Task: estimate the ML-r²SCAN with HSE06 band edges result for substitutional Li on the Be site in beta-BeO (remark: further charges may be stable).
Answer: acceptor ionization energy (-/0) 1.85 eV

Task: estimate the ML-hybrid DFT (HSE06) result for a W monovacancy in SrWO$_{4}$ (space group I4$_{1}$/amd) (remark: further charges may be stable).
Answer: acceptor ionization energy (-/0) 3.79 eV